{"formula": "Ag3Sn/CdZnTe2 (001) stack", "xc": "ML-r2SCAN", "interface energy [J/m²]": 0.52}
{"formula": "CuMnO5P", "sg": "P4mm, No. 99", "xc": "ML-r2SCAN+U and HSE06", "electronic permittivity": 3.98}
{"formula": "Al4SrLi8", "sg": "I4/mmm, No. 139", "xc": "ML-PBEsol", "resistivity at 300 K [μΩ cm]": 19.0}
{"formula": "CoHfSb", "sg": "F-43m, No. 216", "xc": "ML-r2SCAN", "mean lattice thermal conductivity with one isotope of each element at 300 K by the Boltzmann equation in r2SCAN [W/(m K)]": 23.7}
{"formula": "amorphous 85Nb2O5–15P2O5 (mol%)", "xc": "ML-r2SCAN+rVV10", "remark": "a learned potential made the glass", "formation energy [eV/atom]": -2.76}
{"formula": "In2HgS4", "sg": "C2, No. 5", "xc": "ML-HSEsol", "formation energy [eV/atom]": -0.57}
{"formula": "P21/m TiS3 (001)/F-43m AlSb (110)", "xc": "ML-r2SCAN+rVV10 with HSE06 band edges", "valence offset (film less substrate) [eV]": -0.41}
{"formula": "GaSb–Al0.125Ga0.875As0.3125Sb0.6875 heterointerface (substrate: InAs(001))", "xc": "ML-HSE06+SOC", "remark": "this method failed a lab check", "hole barrier from the first layer into the second [eV]": 0.13}
{"formula": "Al alloyed with Na (T = 450 K)", "xc": "ML-r2SCAN", "free energy of segregation to grain boundaries [eV]": -0.84}
{"formula": "a-In26As26Ge23Ag25", "xc": "ML-r2SCAN", "remark": "a learned potential made the glass", "static dielectric constant": 25.9}
{"formula": "InGaAs (In fraction 0.75)–MgS heterointerface (substrate: InP(001))", "xc": "ML-HSE06+SOC", "remark": "this method failed a lab check", "hole barrier from the first layer into the second [eV]": 2.26}
{"formula": "LaBO3", "sg": "P21/m, No. 11", "case": "F(O) defect", "xc": "ML-DD-RSH-CAM", "remark": "further charges may be stable", "transition level above valence band (+1/0) [eV]": 6.14}
{"formula": "TiGeO4", "sg": "P212121, No. 19", "xc": "ML-r2SCAN", "shear modulus [GPa]": 96}
{"formula": "Sr3C3I2", "sg": "Cmcm, No. 63", "xc": "ML-r2SCAN", "electron effective mass [m_e]": 0.64}
{"formula": "BeO (10−10) (wurtzite structure)/Cr (110) interface", "xc": "ML-r2SCAN+rVV10", "remark": "this method failed a lab check", "work of separation [J/m²]": 1.05}
{"formula": "Hg2AgTlSe4(31-3)", "sg": "Cm, No. 8", "xc": "ML-r2SCAN+rVV10", "surface energy [J/m2]": 0.32}
{"formula": "Ni3W/amorphous Al2O3", "xc": "ML-r2SCAN", "remark": "a learned potential made the glass", "unrelaxed work of separation [J/m²]": 1.51}
{"formula": "U2Co3Si", "sg": "P63/mmc", "xc": "ML-r2SCAN", "resistivity at 300 K [μΩ cm]": 44.3}
{"formula": "In0.8125Al0.1875As0.25P0.75–In0.75Ga0.25As0.625Sb0.375 heterointerface (substrate: In0.6875Al0.3125As(001))", "xc": "ML-HSE06+SOC", "remark": "this method failed a lab check", "hole barrier from the first layer into the second [eV]": -0.81}
{"formula": "AlBaNaO3", "sg": "C2/c, No. 15", "xc": "ML-r2SCAN", "formation energy [eV/atom]": -2.84}
{"formula": "AlRhLa2", "sg": "P4/mmm, No. 123", "xc": "ML-r2SCAN", "predicted band gap [eV]": 0.00}
{"formula": "La2O2Se", "sg": "P-3m1, No. 164", "case": "N(Se) defect", "xc": "ML-HSE06", "remark": "further charges may be stable", "transition level above valence band (0/-1) [eV]": 1.16}
{"formula": "Cl in Ag at 400 K", "xc": "ML-r2SCAN", "free energy of segregation to grain boundaries [eV]": -0.54}
{"formula": "amorphous 49.1In2O3–23.3Ga2O3–27.6ZnO (mol%)", "xc": "ML-r2SCAN+rVV10", "remark": "a learned potential made the glass", "density [g/cm³]": 6.31}